Crystal; Symmetry; Case; Method; Formation energy E_f [eV]
monoclinic Mo2SnBa2N4; C2/m; neutral Mo monovacancy (VMo), under molybdenum-rich conditions; ML-r²SCAN; 2.6
tetragonal GaSr2O3Br; P4/nmm; neutral O monovacancy (VO), under oxygen-rich conditions; ML-HSE06; 4.6
tetragonal ordered Mg0.5Hg0.5Se; I-42d; neutral Se monovacancy (VSe), under selenium-rich conditions; ML-r2SCAN+rVV10; 2.3
triclinic Mo3Cu2Se4; P-1; neutral Cu monovacancy (VCu), under copper-rich conditions; ML-r²SCAN; 0.2
Ga2Ge8Mo3; P-3m1; neutral Ge vacancy, Ge-rich; ML-r²SCAN; 1.1
monoclinic OsBaO3; P2_1/c; neutral O monovacancy (VO), under oxygen-rich conditions; ML-r²SCAN; 3.6
tetragonal PdRuCa2N; P4/mmm; neutral N monovacancy (VN), under nitrogen-rich conditions; ML-r²SCAN; 3.1
TiReO4; Cmmm; neutral O vacancy, O-rich; ML-r²SCAN; 4.9
tetragonal Be15CuS16; I-42m; neutral Be monovacancy (VBe), under beryllium-rich conditions; ML-r²SCAN; 3.5
trigonal Rh2Ir; P-3m1; neutral Rh monovacancy (VRh), under rhodium-rich conditions; ML-r²SCAN; 1.8
Co21Zn2B6; Fm-3m; neutral Co vacancy, Co-rich; ML-r²SCAN; 1.0
rhombohedral GeNb3N4; R-3m; neutral N monovacancy (VN), under nitrogen-rich conditions; ML-r²SCAN; 0.9
triclinic AlZn3SiPt2; P1; neutral Pt monovacancy (VPt), under platinum-rich conditions; ML-r²SCAN; 2.5
rhombohedral Sc4Mg3O8; R-3m; neutral O monovacancy (VO), under oxygen-rich conditions; ML-r²SCAN; 6.7
trigonal Ga2SiTe2; P3m1; neutral Te monovacancy (VTe), under tellurium-rich conditions; ML-r2SCAN+D4; 2.3
monoclinic Pt3Pd7; C2/m; neutral Pt monovacancy (VPt), under platinum-rich conditions; ML-r²SCAN; 1.2